{"compound": "KTaOs2N3", "space_group": "P21/m", "system": "(001) surface", "method": "ML-r2SCAN+rVV10", "surface energy [J/m²]": 0.53}
{"compound": "TiAs2 (titanium diarsenide)", "space_group": "P4/nmm, no. 129", "method": "ML-DFT-r2SCAN", "plasma frequency [eV]": 4.05}
{"compound": "amorphous 90.1ZrO2·9.9Bi2O3", "method": "ML-DFT-r2SCAN", "remark": "a learned potential made the glass", "static dielectric constant": 25.2}
{"compound": "calcium iron gallium oxide (CaFeGaO4)", "space_group": "Cmcm, no. 63", "method": "ML-r2SCAN, quasi-harmonic to first order", "mean linear thermal expansion at 300 K by r2SCAN [10⁻⁶/K]": 4.9}